Estimated by a model fitted to DFT

With ML-predicted HSE, we obtain for the complex formed by aluminum at the silicon position and copper at the silicon position (Al_Si–Cu_Si) in α-quartz SiO₂ (remark: shallow levels aren't counted) a double acceptor level (1-/2-) above E_v of 2.76 eV. With ML-HSE, we obtain for the complex formed by a silicon-on-nitrogen antisite defect and the sodium interstitial (Si_N–Naᵢ) in beta-Si₃N₄ (remark: shallow levels aren't counted) a transition level (2+/0) above E_v of 2.45 eV.